Rough figures, taken from calculations and perturbed at random

{"formula": "zinc-blende boron nitride", "case": "migration of the Br interstitial, +1 charge state", "xc": "approximate DFT (r2SCAN)", "3D migration barrier [eV]": 6.03}